Rough figures, taken from calculations and perturbed at random

{"formula": "SiC", "sg": "#216", "case": "Mg interstitial migration, 3C, q = +2", "xc": "approximate r2SCAN meta-GGA", "migration barrier (in all three dimensions) [eV]": 2.39}
{"formula": "C", "sg": "Fd-3m", "case": "Sb migration by the interstitial mechanism, diamond-cubic, charge 0, unpaired electrons: 1", "xc": "approximate r2SCAN meta-GGA", "migration barrier (in all three dimensions) [eV]": 5.75}